Learned estimates of DFT results for possibly hypothetical materials (not calculations):

Calculations on orthorhombic C₆H₅ClN₂O₂ in Pna2₁ with ML-r2SCAN+rVV10 yield an electron effective mass for density of states calculations of 7.9 m0.

Calculations on Rb3BiBr6 in Pnma with ML-r2SCAN+rVV10 yield an electron effective mass for density of states calculations of 3.1 m0.

Calculations on Rb6AlAs3 in P21/m with ML-r2SCAN+rVV10 yield an electron effective mass for density of states calculations of 0.210 m0.

With ML-r2SCAN+rVV10, we obtain for monoclinic Ba1 In1 O2 Se2 Tl1 in Cm an electron effective mass for density of states calculations of 0.35 m0.

With ML-r²SCAN, we obtain for cubic Cr4 Ga1 Ni1 S8 in F4̄3m an electron effective mass for density of states calculations of 1.64 m0.

Calculations on orthorhombic Br1 Cl1 In2 S2 in Pmm2 with ML-r2SCAN+rVV10 yield an electron effective mass for density of states calculations of 0.29 m0.

Calculations on monoclinic Mo2 O11 V2 in C2/c with ML-r2SCAN+U yield an electron effective mass for density of states calculations of 1.91 m0.

Calculations on orthorhombic Al1 Cu1 K2 P2 in Ibam with ML-r²SCAN yield an electron effective mass for density of states calculations of 0.64 m0.

Calculations on monoclinic Bi2 Mo1 O9 Pd1 Zn1 in Cm with ML-r²SCAN yield an electron effective mass for density of states calculations of 1.73 m0.

Calculations on triclinic Mo6 O24 Rb8 Th1 in P1 with ML-r²SCAN yield an electron effective mass for density of states calculations of 9.3 m0.

Calculations on orthorhombic S7 Sr2 Ta2 in Cmc2₁ with ML-r²SCAN yield an electron effective mass for density of states calculations of 0.98 m0.

With ML-r²SCAN, we obtain for monoclinic Al1 Ga1 In2 Se6 in C2/c an electron effective mass for density of states calculations of 0.245 m0.

With ML-r2SCAN+rVV10, we obtain for triclinic S1 Se1 in P1 an electron effective mass for density of states calculations of 1.77 m0.

With ML-r2SCAN+rVV10, we obtain for monoclinic Cs1 K1 Se3 Ti1 in C2/c an electron effective mass for density of states calculations of 3.0 m0.

With ML-r2SCAN+rVV10, we obtain for orthorhombic Ge3 Se8 Sn1 in Cmc2₁ an electron effective mass for density of states calculations of 0.53 m0.

Calculations on monoclinic Ce1 Rb2 Se4 Sr1 in P2/m with ML-r2SCAN+rVV10 yield an electron effective mass for density of states calculations of 29 m0.

Calculations on rhombohedral Ir6 O13 Si2 Ti1 in R3̄ with ML-r2SCAN+U yield an electron effective mass for density of states calculations of 9.0 m0.

With ML-r2SCAN+U, we obtain for orthorhombic Ge1 Li2 Mn1 O4 in Pmn2₁ an electron effective mass for density of states calculations of 0.44 m0.

With ML-r2SCAN+rVV10, we obtain for monoclinic Ge1 Sc2 Se5 in C2/c an electron effective mass for density of states calculations of 1.48 m0.

With ML-r2SCAN+rVV10, we obtain for monoclinic K3 Sc1 Se6 Y2 in C2/m an electron effective mass for density of states calculations of 1.59 m0.

With ML-r2SCAN+rVV10, we obtain for trigonal Ag3 Br24 Ce4 Cs4 K1 in P3m1 an electron effective mass for density of states calculations of 28 m0.

With ML-r2SCAN+U, we obtain for Sr3MgMn3TeO10 in P63/mmc an electron effective mass for density of states calculations of 1.60 m0.

With ML-r²SCAN, we obtain for cubic caesium hexafluoroantimonate (CsSbF₆) in Fm3̄m an electron effective mass for density of states calculations of 0.89 m0.

Calculations on GaON in R3 with ML-r²SCAN yield an electron effective mass for density of states calculations of 0.42 m0.